None of the values below was calculated or measured; each is a machine-learned estimate of what the named method would yield. Some random noise has been added.

The table lists the ML-predicted HSE06 binding energy (positive if they attract) (between neutral defects) for the Au<sub>i</sub>-Al<sub>i</sub> associate in zircon-type hafnium orthosilicate as 2.8 eV.
Applied to a Se_Ge-Cu_i pair in germanium, ML-predicted HSE06 gives the binding energy (positive if they attract) (between neutral defects) as 0.5 eV.
Here the interfacial work of separation (both surfaces relaxed, impurity retained by the one that binds it more strongly) for CuZn(110)/Mg-terminated KMgF₃(001) with 7.4 atoms of F per square nanometre between film and substrate (remark: not checked against measurements) is given by ML-predicted r2SCAN as 0.4 J m-2.
The entry for Nb(110)/CaF₂(111) with a sheet density of 1.3e15 Cl atoms per cm² between film and substrate (remark: this method failed a lab check: a work of adhesion's change between two substrates) records the ML-predicted r²SCAN+rVV10 relaxed separation work as 0.66 J m-2.
The ML-predicted r²SCAN+rVV10 number for the relaxed work of separation (impurity left on the energetically preferred surface) of Ag(001)/Ti-terminated Ti₅Si₃(0001) with 0.25 ML of P between film and substrate (remark: this method has passed no lab check, and failed one on pairs that react) is about 1.65 J m-2.
In this work, the binding energy of the complex for neutral pair from neutral constituents (isolated defects minus complex) for As at the Ga position paired with Br at the O position in beta-Ga₂O₃ (C2/m) at the ML-predicted HSE06 level is -1.2 eV.
When the TiN(001)-on-Nb₂O₅(111) interface carrying C at a dose of 9.9e14 cm^-2 (remark: not checked against measurements) is treated with ML-predicted r2SCAN, the relaxed separation work (lower of the values for leaving the impurity on the film or on the substrate) is 0.3 J m-2.
Next is substitutional S on the Si site at the interface of SiGe(001) with an overlayer of Pt₃Si (remark: an idealized interface), where ML-predicted r2SCAN puts the segregation energy (energy change on moving the dopant from inside the semiconductor to its most stable interface site) at -1.81 eV.
